Learned estimates of DFT results (not simulated directly).

With ML-r²SCAN+rVV10, we obtain for C₇O₂F₃ [No. 139] a cohesive energy Ec of 5.8 eV per atom.
With ML-r2SCAN, we obtain for Cs3Nb2TcO8F [Cmcm] a cohesive energy Ec of 5.5 eV per atom.
Calculations on Se₆GaBi [No. 123] with ML-r2SCAN yield a cohesive energy Ec of 2.8 eV per atom.
Calculations on Mg₃PbN [No. 221] with ML-r2SCAN yield a cohesive energy Ec of 3.0 eV per atom.
Calculations on Cs₃MoN₃ [No. 12] with ML-r2SCAN yield a cohesive energy Ec of 3.6 eV per atom.
Calculations on Mg2MnPt9 [Amm2] with ML-r2SCAN yield a cohesive energy Ec of 5.3 eV per atom.
Calculations on NpZnP₂PbO₉ [No. 25] with ML-r2SCAN yield a cohesive energy Ec of 5.4 eV per atom.
With ML-r2SCAN, we obtain for YIn₃Si₄AgIr₇ [No. 115] a cohesive energy Ec of 5.8 eV per atom.
Calculations on Nb6GaP [Pm-3] with ML-r2SCAN yield a cohesive energy Ec of 6.0 eV per atom.
Calculations on RbU₂O₆ [No. 162] with ML-r2SCAN yield a cohesive energy Ec of 6.4 eV per atom.
Calculations on Rb₂HgAcF₈ [No. 2] with ML-r2SCAN yield a cohesive energy Ec of 4.0 eV per atom.
With ML-r2SCAN, we obtain for Sr₂Cu₁₂Zn₅ [No. 166] a cohesive energy Ec of 3.1 eV per atom.
With ML-r2SCAN, we obtain for Ca₄Ga₃Au [No. 25] a cohesive energy Ec of 3.1 eV per atom.
With ML-r2SCAN, we obtain for Ca₆ZnIn₃ [No. 11] a cohesive energy Ec of 2.5 eV per atom.
Calculations on C12H9CaBr3O4 [P-1] with ML-r²SCAN+rVV10 yield a cohesive energy Ec of 5.0 eV per atom.
Calculations on In7Ta7O12H10 [P-4m2] with ML-r²SCAN+rVV10 yield a cohesive energy Ec of 5.2 eV per atom.
Calculations on Bi₄Pt₃Te [No. 6] with ML-r²SCAN+rVV10 yield a cohesive energy Ec of 4.1 eV per atom.
With ML-r2SCAN, we obtain for Mg₂FeYO₄ [No. 194] a cohesive energy Ec of 5.6 eV per atom.
Calculations on BaBi [No. 218] with ML-r2SCAN yield a cohesive energy Ec of 3.2 eV per atom.
Calculations on ScNb4Ni5Sn5 [R3m] with ML-r2SCAN yield a cohesive energy Ec of 5.1 eV per atom.
With ML-r2SCAN, we obtain for Sr₆H₃Au₃N₄ [No. 7] a cohesive energy Ec of 3.6 eV per atom.
With ML-r2SCAN, we obtain for Gd₃RuO₅N [No. 36] a cohesive energy Ec of 6.5 eV per atom.
Calculations on C₇H₇NO₄S [No. 14] with ML-r2SCAN yield a cohesive energy Ec of 4.8 eV per atom.
With ML-r2SCAN, we obtain for LiBiSe₂ [No. 62] a cohesive energy Ec of 3.0 eV per atom.
Calculations on MgZr₂Cr [No. 12] with ML-r2SCAN yield a cohesive energy Ec of 4.1 eV per atom.
With ML-r²SCAN+rVV10, we obtain for NiMg₃SbF₅ [No. 125] a cohesive energy Ec of 4.4 eV per atom.
With ML-r2SCAN, we obtain for Ca₅LaMg₄ [No. 47] a cohesive energy Ec of 2.1 eV per atom.
Calculations on Ca₂Ag₄GaSn₃ [No. 115] with ML-r2SCAN yield a cohesive energy Ec of 3.1 eV per atom.
Calculations on Y₂Al₁₂Si₇ [No. 147] with ML-r2SCAN yield a cohesive energy Ec of 4.1 eV per atom.
Calculations on Hf3CrGa8Ni2Ir6 [Pmma] with ML-r2SCAN yield a cohesive energy Ec of 5.5 eV per atom.
Calculations on TlAl₄As₅ [No. 44] with ML-r²SCAN+rVV10 yield a cohesive energy Ec of 3.7 eV per atom.
Calculations on Rh₂ZnSn₄ [No. 166] with ML-r2SCAN yield a cohesive energy Ec of 3.9 eV per atom.